Estimates, from a fitted model

For each compound: ML-estimated room-temperature thermal conductivity [W/(m K)]; ML-estimated average volume per atom [Å³]; ML-estimated elastic modulus E [GPa]; ML-estimated formation enthalpy [eV per atom]; ML-estimated melting temperature T_m [K]
Cs3Bi2I5.82Br0.18Cl3: 0.20 42.1 18 -1.2 858
AlAs0.6Sb0.4: 25 25.1 90 -0.45 1538
ErCd4In intermetallic: 27 22.7 73 -0.27 950
YbGe2Sb2: 12 24.9 79 -0.44 1067
La6DyN3O6: 1.7 17.00 150 -3.0 2020
Dy0.6Lu5.4Sb2Fe: 2.1 25.2 100 -0.65 1679
ZnSnP1.2As0.8: 3.3 23.5 90 -0.29 1100
CdGe3Pd3Se10: 1.7 24.1 39 -0.39 927
FeNi3Te3S: 9 18.67 71 -0.30 1110
beryllium aluminum chromium oxide (BeAl1.94Cr0.06O4): 22 8.27 380 -3.4 2221
Ba4ZnSi2P6: 1.3 26.8 68 -1.0 1617
NbBr3O: 0.9 26.7 25 -1.5 581
Ca3.31Pr0.66Ni0.04Bi3 intermetallic: 0.9 31.8 58 -1.0 1609
beryllium magnesium oxide (Be0.94Mg0.06O): 42 7.53 310 -3.1 2082
RbCdBi intermetallic (No. 129): 1.2 36.7 28 -0.35 795
Ho3Fe5O12: 5.4 11.79 190 -2.6 1897
Lu0.89Eu0.11PO4: 6.8 11.77 170 -3.4 1926
KCo0.88Sn1.12O4: 3.4 14.17 100 -1.8 1553
Li2GeS3: 4.2 20.2 44 -1.0 1013
SrZrGeO5: 2.7 13.95 140 -3.1 1908
CeFe4P10.8Li1.2: 8 14.19 250 -0.65 1493
Ag0.9Tl0.1SbSe2: 0.41 25.0 41 -0.22 839
lithium yttrium lutetium fluoride (LiY0.43Lu0.57F4) (No. 88): 4.3 11.79 90 -4.0 1127
InSbSe2O (No. 129): 1.1 22.3 53 -0.8 994
SmFe4Bi12 intermetallic (No. 204): 1.9 25.5 71 -0.04 844
ordered Zn2Sn0.75Ge0.25: 27 20.0 75 -0.02 661
silver copper phosphide (Ag0.85Cu0.15P2): 1.0 18.70 80 -0.08 1014
Gd12Ni5Bi intermetallic: 3.7 25.6 58 -0.38 1171
Cs3Er2I6Cl3: 0.42 40.9 19 -2.0 1018
K5GeP3: 1.2 29.9 26 -0.53 1011
SbNb3S6: 2.7 19.87 110 -1.0 1552
Ag3SbSe4 (No. 31): 0.43 26.1 31 -0.15 848